Within ML-r2SCAN+rVV10, Ge<sub>0.79</sub>Nb<sub>0.15</sub>Bi<sub>0.06</sub>O<sub>x</sub> glass (remark: a learned potential made the glass) is found to have a formation energy E<sub>f</sub> of -1.89 eV/atom.
Within ML-r2SCAN+rVV10, Si<sub>0.79</sub>Al<sub>0.11</sub>Mg<sub>0.1</sub>O<sub>x</sub> glass (remark: a learned potential made the glass) is found to have a formation energy E<sub>f</sub> of -2.98 eV/atom.